Neural-network predictions for materials that may not exist (not calculations)

* MgMoN2 (P63/mmc), interstitial H: ML-DD-RSH-CAM (remark: further charges may be stable) transition level above valence band (+1/0) 1.00 eV
* PrTbO3 (Pnma): ML-HSE06, on the structure from r2SCAN electronic permittivity in HSE06 4.03
* amorphous Si45B38Zr17 oxide: ML-r2SCAN+rVV10 (remark: a learned potential made the glass) Young's modulus 52.1 GPa
* YCo₂ScO₆ (P31m, No. 157), calculated at 300 K: ML-r²SCAN isotopically pure lattice thermal conductivity 15.5 W/(m K)
* Gd₇CrO₁₂ (C2/c, No. 15), (11-1) surface: ML-r²SCAN ionization energy 4.62 eV
* Sc₃ZrN (R3m, No. 160), (11-20) surface: ML-r²SCAN work function 3.16 eV
* Au (Fm-3m), dilute Ir solute: ML-r²SCAN heat of solution from its element 1.30 eV
* Ti4V3Ga5 (Amm2): ML-r²SCAN plasma frequency 1.60 eV
* melt-quenched amorphous Si₀.₆₇₁N₀.₃₂₉:H (15 at.% H, 2.243 g/cc): ML-r²SCAN (remark: a learned potential made the glass) static dielectric constant 10.7
* Fe₂SbPSe₂O₃ (I4/mmm, No. 139): ML-r²SCAN (remark: without LO-TO splitting) highest zone-center phonon 904 cm⁻¹
* Ca2AlGeP (P21/m), P vacancy: ML-DD-RSH-CAM (remark: further charges may be stable) transition level above valence band (+1/0) 0.61 eV
* amorphous Zr54Ge31Hf15 oxide: ML-r2SCAN+rVV10 (remark: a learned potential made the glass) Young's modulus 116 GPa